Neural-network predictions for known or invented materials

With ML-r²SCAN+U, we obtain for Mn7Sb10O18Br8 (P-1) a predicted band gap of 2.56 eV. Calculations on amorphous Co13Ge63Sb16Te8 with ML-r²SCAN+rVV10 (remark: a learned potential made the glass) yield a formation energy E_f of 0.14 eV/atom. Calculations on CaSc2Mg3 (P4/mmm) with ML-DFT (r2SCAN) yield a shear modulus μ of 24.2 GPa. With ML-DFT (r2SCAN), we obtain for BaCu6Bi2O5 (Fd-3m) a bulk elastic modulus of 78 GPa. With ML-r²SCAN+rVV10, we obtain for 1L GaTe contacted by Nb(100) an unrelaxed separation energy per unit area of 4.17 J m⁻². With ML-HSE06+SOC, we obtain for Zn0.4375Cd0.5625Se/AlP0.375Sb0.625 on Zn0.75Cd0.25Se(001) (remark: this method failed a lab check) an E_v(Zn0.4375Cd0.5625Se) - E_v(AlP0.375Sb0.625) of -1.07 eV. With ML-DFT-PBEsol, we obtain for the (111) surface plane of Y3Au3Ga8 (C2/m) a work function of 4.01 eV. With ML-DFT (r2SCAN), we obtain for Nb3Hf on top of amorphous Al2O3 (remark: a learned potential made the glass) an unrelaxed interfacial separation energy per unit area of 3.20 J m⁻². With ML-r²SCAN with HSE06 band edges, we obtain for the Hf/3C-SiC(110) metal-semiconductor junction (remark: this method failed a lab check) an electron barrier height of 0.40 eV. With ML-DFT (r2SCAN), we obtain for PuHf3In6O18 (P-1) an effective mass of holes of 7.6 m_e. Calculations on La2CuTiS6 (P21/c) with ML-DFT (r2SCAN) (remark: without LO-TO splitting) yield an ω_max(Γ) of 355 cm-1. With ML-DFT (r2SCAN), we obtain for the (150) surface plane of Ti3GeN (Cmcm) a work function of 3.77 eV. With ML-r²SCAN+D3, we obtain for amorphous Si5As22Te21Se52 (remark: a learned potential made the glass) an energy of formation of -0.03 eV/atom. With ML-r²SCAN+rVV10, we obtain for I41/a NbO2(101) on Pna21 MgGeN2(100) (remark: this method failed a lab check) a work per unit area to separate the interface into two free surfaces of 1.99 J m⁻². Calculations on CuZn(110) on LaInO3(100) (orthorhombic perovskite structure) with ML-r²SCAN+rVV10 (remark: this method failed a lab check) yield a reversible work per unit area to separate the interface into two free surfaces of 1.32 J m⁻². With ML-DFT (r2SCAN), we obtain for La2MgSnO6 (P21/c) an electronic part of the relative permittivity (ε_el) of 4.20.